HoZnPO in R$\bar{3}$m by ML-r2SCAN (remark: 4f levels left out) => estimated least direct gap slope with log volume -2.25 eV
sodium tetrathiotantalate (Na$_3$TaS$_4$) in P$\bar{4}$2$_1$c by ML-r2SCAN => electron mass (along c) 1.85 m_e
NH$_4$CaCl$_3$ in Pnma by ML-HSE06 => birefringence 0.022
BaAgCr$_2$O$_8$ in R$\bar{3}$, at 300 K by ML-r2SCAN+U => frequency below which heat is carried (50%) 43.2 cm-1